Approximate values from a learned model for materials that may not exist (not calculations):

compound, symmetry, case, method, remark, result
ZnGa2SnAs4, I-42m, (102) surface, ML-r2SCAN+rVV10, -, IP 5.11 eV
amorphous Ge19Sb8Te60Se13, -, -, ML-r2SCAN+D3, a learned potential made the glass, energy of formation per atom 0.02 eV/atom
hexagonal Re3C2, P63/mmc, -, ML-r²SCAN, -, modulus of elasticity in shear 249 GPa
rhombohedral Cu3As6Se4O8, R-3m, -, ML-r²SCAN, -, E_f -0.72 eV/atom